BaTiF6(10-10) (R-3m) on top of Si3N4(10-10) (P63/m) by ML-r2SCAN+rVV10 with HSE06 band edges => valence offset (film less substrate) -4.37 eV
Mo3Te4(10-11) (R-3)/MgAl2O4(110) (Fd-3m) interface by ML-r2SCAN+rVV10 (remark: this method failed a lab check) => work of separation 0.63 J/m²